Estimates, from a fitted model

Columns: ML-estimated band gap [electron-volts]; ML-estimated highest phonon frequency [cm⁻¹]; ML-estimated T_m [K]
Cu₄P₂I₃, 1.87 360 865
Rb₀.₅K₀.₅Mo₄AsO₁₅ (#19), 2.76 1100 914
In₁.₉Mo₀.₁O₃, 3.15 680 1981
In₆O₇, 1.60 560 1513
Li₆Tm₄Cd₃Sn₃S₁₈, 2.51 390 1268
CsTi₄Co₃NO₁₀, 1.79 830 1621
NaSb(PSe₃)₂, 1.89 450 748
GeCd₄Te₅, 1.20 170 980
Eu0.95Ca0.05V2BiO8, 2.67 930 1509
YKSe₂, 3.27 200 1719
BiH13Cl2O7 (Pnnm), 4.30 3300 512
ZnAgPSe₄, 2.13 400 945
Fe₂SI₂O₁₁, 2.34 1100 864
CdSe₀.₉₇Te₀.₀₃, 1.69 190 1465
CsYCdTe₃, 1.82 180 1339
Ni₂Co₂Si₄Se₁₃, 1.01 500 1072
Nd₆MnZn₃Se₁₃, 1.73 240 1516
K₀.₀₂Rb₀.₉₈H₃Se₂O₆, 4.81 1900 566
BiOsS, 0.59 390 1498
EuMnO2.94S0.06, 1.49 660 1823
HfS₁.₉₄Te₀.₀₆, 1.68 330 1767
Gd₂Zr₂S₂O₅, 3.21 630 2271
K₃SmSb₂S₈, 2.08 410 975
AgLu₀.₅₇In₀.₄₃Te₂, 0.97 170 1152
SrTm₂Te₅S₁₄, 1.54 400 895
Al₀.₀₃Ga₀.₉₇Sb, 0.75 280 955
Ba2Sc0.3Al0.7SbO6, 4.43 770 2001
Ga1.84Cu0.16O3, 3.79 790 1846
SrFeSO (Cmcm), 1.35 600 1736
Li4Ho2SiO7, 6.51 880 1739
Y2IClO2, 4.99 580 1640
Ge₂Sb₂Te₂Ru₂O₇, 1.21 700 1105